Surrogate-model predictions

Mo(110) on BaO-ended BaSnO3(001) (cubic perovskite structure); surrogate r2SCAN+rVV10 (remark: this method failed a lab check: a work of adhesion's change between two substrates); ideal work of separation 1.07 J/m^2
LuMg(100) (Pm3̄m)/V(110) (Im3̄m); surrogate r2SCAN+rVV10; ideal work of separation 3.18 J/m^2
SiSe₂(010) (Ibam)/CaCl₂(010) (Pnnm); surrogate r2SCAN+rVV10; ideal work of separation 0.22 J/m^2
TaP(101) (I4₁md)/Co₂AlSi₂(0001) (P3̄m1); surrogate r2SCAN+rVV10; ideal work of separation 2.69 J/m^2
Rh₂P(111) (Fm3̄m)/La₂O₃(0001) (P3̄m1); surrogate r2SCAN+rVV10 (remark: this method failed a lab check: work of separation); ideal work of separation 1.4 J/m^2
Rh(110) (Fm3̄m)/LaSeF(0001) (P6₃/mmc); surrogate r2SCAN+rVV10 (remark: this method failed a lab check: work of separation); ideal work of separation 1.17 J/m^2
P63/mcm Y5Si3(0001) on P-3m1 Sb2Te(0001); surrogate r2SCAN+rVV10; ideal work of separation 2.23 J/m^2
Nb₂AlC(0001) (P6₃/mmc)/ZnGeAs₂(110) (I4̄2d); surrogate r2SCAN+rVV10 (remark: this method failed a lab check: work of separation); ideal work of separation 3.23 J/m^2
Co₂Al₉(001) (P2₁/c)/LaAsTe(101) (Pnma); surrogate r2SCAN+rVV10 (remark: this method failed a lab check: work of separation); ideal work of separation 0.99 J/m^2
SiC(100) (F4̄3m)/Sr₃BiN(110) (Pm3̄m); surrogate r2SCAN+rVV10; ideal work of separation 1.91 J/m^2
Ti₅Si₄(001) (P4₁2₁2)/LaSn₃(100) (Pm3̄m); surrogate r2SCAN+rVV10; ideal work of separation 2.6 J/m^2
MnAl(001) (P4/mmm)/LaCuOSe(101) (P4/nmm); surrogate r2SCAN+rVV10 (remark: this method failed a lab check: work of separation); ideal work of separation 1.73 J/m^2
GeTe(112̄0) (R3m)/K₃Sb(101̄0) (P6₃/mmc); surrogate r2SCAN+rVV10; ideal work of separation 0.56 J/m^2
Ni₂Ge(001) (Pnma)/KAlF₄(102) (P4/mbm); surrogate r2SCAN+rVV10 (remark: this method failed a lab check: work of separation); ideal work of separation 0.38 J/m^2
Hf₃AlN(001) (Cmcm)/La₂O₃(0001) (P3̄m1); surrogate r2SCAN+rVV10 (remark: this method failed a lab check: work of separation); ideal work of separation 1.66 J/m^2
Al(100) (Fm3̄m)/AuSn(101̄0) (P6₃/mmc); surrogate r2SCAN+rVV10; ideal work of separation 1.37 J/m^2
PdHg(101) (P4/mmm)/HfSi₂(001) (Cmcm); surrogate r2SCAN+rVV10; ideal work of separation 2.37 J/m^2
LaH₂(110) (Fm3̄m)/GaP(110) (F4̄3m); surrogate r2SCAN+rVV10 (remark: this method failed a lab check: work of separation); ideal work of separation 1.85 J/m^2
R-3m AgScO2(01-12) on Pm-3m KMgF3(100); surrogate r2SCAN+rVV10; ideal work of separation 0.72 J/m^2
ZrIr₃(100) (Pm3̄m)/Li₂CeP₂(101̄1) (P3̄m1); surrogate r2SCAN+rVV10 (remark: this method failed a lab check: work of separation); ideal work of separation 3.55 J/m^2
Pm-3m LaCd(110) on Pnma SrNbO3(010); surrogate r2SCAN+rVV10; ideal work of separation 1.66 J/m^2
MoB₂(101̄1) (R3̄m)/GdVO₄(100) (I4₁/amd); surrogate r2SCAN+rVV10 (remark: this method failed a lab check: work of separation); ideal work of separation 1.52 J/m^2
P63/mmc V2AlC(0001) on P21/m Ir4Si5(001); surrogate r2SCAN+rVV10; ideal work of separation 4.58 J/m^2
FeCo(110) (Pm3̄m)/Hf₅Si₃(101̄1) (P6₃/mcm); surrogate r2SCAN+rVV10; ideal work of separation 3.84 J/m^2